Calculated results with some random noise added

Task: estimate the approximate HSE result for the Sn_In–V_Zn complex in monoclinic IGZO (P2/m) (an ordered alloy) (remark: Sn_In–v_Zn can rearrange into a lower defect).
Answer: pair binding energy (Sn_In^• + V_Zn′′ → (Sn_In–V_Zn)′, > 0 is attractive) 0.88 eV

Task: estimate the approximate HSE result for the Be_Ga–In_Ga complex in β-gallium(III) oxide.
Answer: pair binding energy (n-type limit, EF = Ec, > 0 is attractive) 0.44 eV

Task: estimate the approximate HSE result for the F_O–H_i complex in sinoite (disilicon dinitride oxide).
Answer: pair binding energy (n-type limit, EF = Ec, > 0 is attractive) 0.34 eV

Q: What does approximate HSE give for the N_O–Y_Al complex in α-aluminum oxide (R-3c)?
A: The pair binding energy (N_O′ + Y_Al^× → (N_O–Y_Al)′, > 0 is attractive) is -0.08 eV.

Task: estimate the approximate HSE result for the Al_Si–Si_N complex in β-silicon nitride (remark: Al_Si–Si_N(+4) may not be converged).
Answer: pair binding energy (p-type limit, EF = Ev, > 0 is attractive) 3.4 eV

Task: estimate the approximate HSE result for the C_O–F_O complex in monoclinic hafnia (P2_1/c).
Answer: pair binding energy (C_O^• + F_O^• → (C_O–F_O)^••, > 0 is attractive) 0.06 eV

Task: estimate the approximate HSE result for the La_Hf–V_O complex in hafnon (hafnium orthosilicate).
Answer: pair binding energy (neutral pair from neutral constituents, > 0 is attractive) 3.29 eV

Q: What does approximate HSE give for the Be_Si–Mg_Si complex in 4H-silicon carbide?
A: The pair binding energy (neutral pair from neutral constituents, > 0 is attractive) is 1.13 eV.

Q: What does approximate HSE give for the C_O–Sr_Hf complex in monoclinic ordered Hf0.5Zr0.5O2 (Pc) (an ordered alloy)?
A: The pair binding energy (C_O^× + Sr_Hf′′ → (C_O–Sr_Hf)′′, > 0 is attractive) is 0.36 eV.

Task: estimate the approximate HSE result for the F_O–N_O complex in rhombohedral perovskite LAO.
Answer: pair binding energy (F_O^• + N_O′ → (F_O–N_O)^×, > 0 is attractive) -0.13 eV

Task: estimate the approximate HSE result for the C_Ga–C_Ga complex in alpha-gallium(III) nitride.
Answer: pair binding energy (C_Ga^• + C_Ga^• + 3 e⁻ → (C_Ga–C_Ga)′, > 0 is attractive) 2.97 eV

Q: What does approximate HSE give for Re on W's site next to a vacancy of W in 2H-WS2 (P63/mmc) (remark: the donor level of Re_W is probably too deep)?
A: The pair binding energy (Re_W^• + V_W′′ → (Re_W–V_W)′, > 0 is attractive) is 1.47 eV.

Q: What does approximate HSE give for the Ga_Si–Cr_i complex in diamond cubic silicon?
A: The pair binding energy (Ga_Si′ + Cr_i^• + h⁺ → (Ga_Si–Cr_i)^•, > 0 is attractive) is 0.88 eV.

Task: estimate the approximate HSE result for C on As's site next to Si on Ga's site in zinc-blende GaAs (F-43m).
Answer: pair binding energy (p-type limit, EF = Ev, > 0 is attractive) 0.47 eV